Approximate values from a learned model for possibly hypothetical materials (not simulated directly).

Formula & Symmetry & System & Theory & Surface energy σ [J m-2] \\
\hline
orthorhombic Sb4SeY5 (103) & Immm & - & ML-r2SCAN meta-GGA & 0.58 \\
rhombohedral FO6Te3Tl (01-15) & R-3 & - & ML-r2SCAN meta-GGA & 0.22 \\
YBi3O6 & R-3 & (10-11) surface & ML-r2SCAN meta-GGA & 0.43 \\
Ni(N2H5)2(BrO4)2 & P312 & (10-11) surface & ML-r²SCAN+rVV10 & 0.28 \\
orthorhombic Bi2GaLiO5 (201) & Pbam & - & ML-r2SCAN meta-GGA & 0.55 \\
orthorhombic AgP3Si2 (100) & Imm2 & - & ML-r²SCAN+rVV10 & 0.85 \\
tetragonal Ag3Al (001) & I4/mmm & - & ML-r2SCAN meta-GGA & 1.09 \\
Ir6Ga2B & Fm-3m & (331) surface & ML-r2SCAN meta-GGA & 2.25 \\
AgNi2SbSe4 & I-42m & (103) surface & ML-r2SCAN meta-GGA & 0.32 \\
orthorhombic FSSr (131) & Cmce & - & ML-r²SCAN+rVV10 & 0.68 \\
CaZnSi2P4 & I-4 & (100) surface & ML-r2SCAN meta-GGA & 0.71 \\
monoclinic AgGa2NbO6 (011) & P21/c & - & ML-r2SCAN meta-GGA & 0.82 \\